# Properties predicted by machine learning for possibly hypothetical materials (not simulated directly)

formula  functional  remark  n-type barrier height [eV]
nickel ditelluride contact to h-BN monolayer  ML-r2SCAN+rVV10 with HSE06 band edges  this method failed a lab check  3.41
arsenic(0001) contact to bismuth oxyiodide monolayer  ML-r2SCAN+rVV10 with HSE06 band edges  this method failed a lab check  -0.18
nickel disilicide (110) contact to gallium telluride monolayer  ML-r2SCAN+rVV10 with HSE06 band edges  this method failed a lab check  0.86
AuIn2(111) contact to zirconium nitride chloride monolayer  ML-r2SCAN+rVV10 with HSE06 band edges  this method failed a lab check  0.16